Ba1 O3 Zn2 (No. 59) (room temperature) — ML-estimated bandgap: 4.3 electron volts
At ambient conditions the ML-estimated band gap of Sm2MnNiS6 is 0.64 eV.
Inset: C2 Nd1 O6 Rb1; ML-estimated energy gap = 5.30 electronvolts.
Ga1 Na1 Se1 Te1 has an ML-estimated energy gap of approximately 1.3 eV.
The ML-estimated E_g of CuGa5O8 is close to 1.80 eV.
The ML-estimated band gap energy of Co1 Fe1 O3 equals 1.3 eV.